Machine-learning estimates, not calculations

Compound & Space group & System & Functional & Remark & Result \\
\hline
bulk hexagonal BN & - & complex of one Nb atom in place of a host B atom and an extra H atom between lattice sites at nearest-neighbour separation & ML-estimated HSE06 & - & binding energy in the neutral charge state 3.2 eV \\
zinc-blende GaP & - & Sb on Ga's site next to Se on P's site & estimated HSE06 & shallow levels aren't counted & ε(+3/+1) − E_V 0.56 eV \\
TiC & Fm-3m & Sc_C–V_C pair, rock-salt & ML-predicted r2SCAN & - & migration barrier 4.82 eV \\
tetragonal SrTiO3 & I4/mcm & Mn_Sr substitution beside a cadmium atom occupying a strontium site & surrogate HSE06 & - & reaction energy gain for Cd_Sr(0) + Mn_Sr(-1) → Cd_Sr–Mn_Sr(-1) 0.01 eV \\
monoclinic zirconia & P2$_{1}$/c & complex formed by the vanadium interstitial and the F interstitial & ML-HSE06 & shallow levels aren't counted & transition level above valence band (+2/+1) 2.55 eV \\
zinc-blende ZnTe & - & complex of one Zn atom in an interstitial position and interstitial N at nearest-neighbour separation & ML-estimated HSE06 & - & pair binding energy (N_i(-1) + Zn_i(+2) → N_i–Zn_i(+1)) 1.28 eV \\
cubic C & Fd-3m, No. 227 & complex of the vacancy and vanadium at an interstitial site & surrogate HSE06 & - & binding energy (positive if they attract) (v_C(-1) + vanadium_i(0) → v_C–vanadium_i(-1)) 7.86 eV \\
alpha-Al2O3 & R-3c & F_i-Na_i pair & ML-estimated HSE06 & - & stabilization energy of the pair in F_i(0) + Na_i(+1) → F_i–Na_i(+1) 0.38 eV \\
zinc-blende SiGe & - & gallium in place of one silicon atom paired with a Se_Si substitution, an ordered alloy & estimated HSE06 & shallow levels aren't counted & E_C − ε(0/-1) 0.09 eV \\
CuAu-I ordered InGaAs2 & P-4m2 & nearest-neighbor pair of a Ta_In substitution and S replacing an As atom, an ordered alloy & ML-estimated HSE06 & - & binding energy (positive if they attract) (Fermi level at the conduction band's bottom) 0.25 eV \\
rutile TiO$_{2}$ & - & interstitial vanadium diffusion, triply positive & ML-r2SCAN meta-GGA & - & migration barrier 1.01 eV \\
silicon & - & substitutional P on the Si site as a nearest neighbour of one H atom in an interstitial position & surrogate HSE06 & - & pair binding energy for a Fermi level at the valence band's top -0.48 eV \\